A fitted model's guesses for possibly hypothetical materials (not simulated directly).

Calculations on amorphous Ni76Si15W9 oxide with ML-r²SCAN (remark: a learned potential made the glass) yield a DC dielectric constant of 10. Calculations on amorphous Na51Hf39Al10 oxynitride with 18% N with ML-r²SCAN (remark: a learned potential made the glass) yield a DC dielectric constant of 13. With ML-r²SCAN, we obtain for silicon-tellurium glass (29 at.% Si and 71 at.% Te) (remark: a learned potential made the glass) a DC dielectric constant of 12. With ML-r²SCAN, we obtain for Zr25.2Al9.8O65 glass (remark: a learned potential made the glass) a DC dielectric constant of 20. With ML-r²SCAN, we obtain for germanium-arsenic-selenium glass (10 at.% Ge, 12 at.% As and 78 at.% Se) (remark: a learned potential made the glass) a DC dielectric constant of 9. Calculations on amorphous Y84Si16 oxide with ML-r²SCAN (remark: a learned potential made the glass) yield a DC dielectric constant of 16. Calculations on amorphous Ta81Zr19 oxide with ML-r²SCAN (remark: a learned potential made the glass) yield a DC dielectric constant of 20. Calculations on germanium-silicon-arsenic-tellurium glass (13 at.% Ge, 25 at.% Si, 7 at.% As and 55 at.% Te) with ML-r²SCAN (remark: a learned potential made the glass) yield a DC dielectric constant of 14. Calculations on Si27.1Y11.9B2.1O26.5N32.4 glass with ML-r²SCAN (remark: a learned potential made the glass) yield a DC dielectric constant of 11. With ML-r²SCAN, we obtain for amorphous Hf49Al44Ta7 oxide (remark: a learned potential made the glass) a DC dielectric constant of 15. Calculations on amorphous Zr83Ga11S6 oxide with ML-r²SCAN (remark: a learned potential made the glass) yield a DC dielectric constant of 21. With ML-r²SCAN, we obtain for Si23.4B14.8Al2.9O30.7N28.3 glass (remark: a learned potential made the glass) a DC dielectric constant of 5.5.